Compound  Space group  Method  Electronic dipole polarizability [Å³ per formula unit]
PtOF$_2$  Pca2$_1$  ML-r²SCAN and r²SCAN+rVV10  6.51
PtTa$_2$O$_6$  Immm  ML-HSE06  15.1
Ba$_2$Fe(BiO$_3$)$_2$  P$\bar{1}$  ML-r²SCAN+U and HSE06  26.4
MnIn$_2$CuF$_{12}$  Fddd  ML-HSE06  16.7